crystalline Hf3TiN4 on amorphous HfO2 with 4.5 O/nm² between them / ML-DFT (r2SCAN) (remark: a learned potential made the glass) / unrelaxed W_ad: 5.34 J m⁻²
largely disordered Al3Lu on amorphous ZrO2 with 7 O/nm² between them / ML-DFT (r2SCAN) (remark: a learned potential made the glass) / unrelaxed W_ad: 3.63 J m⁻²
WIr/amorphous HfO2 interface / ML-DFT (r2SCAN) (remark: a learned potential made the glass) / unrelaxed W_ad: 2.84 J m⁻²
crystalline HfRhC2/amorphous Al2O3 interface, with 2 interfacial O atoms per nm² / ML-DFT (r2SCAN) (remark: a learned potential made the glass) / unrelaxed W_ad: 2.95 J m⁻²
CdNb/amorphous ZrO2 interface / ML-DFT (r2SCAN) (remark: a learned potential made the glass) / unrelaxed W_ad: 0.88 J m⁻²
largely disordered CrMg/amorphous ZrO2 interface / ML-DFT (r2SCAN) (remark: a learned potential made the glass) / unrelaxed W_ad: 3.02 J m⁻²
ReNb/amorphous HfO2 interface / ML-DFT (r2SCAN) (remark: a learned potential made the glass) / unrelaxed W_ad: 3.06 J m⁻²
PtV/amorphous ZrO2 interface, with 7 interfacial O atoms per nm² / ML-DFT (r2SCAN) (remark: a learned potential made the glass) / unrelaxed W_ad: 3.32 J m⁻²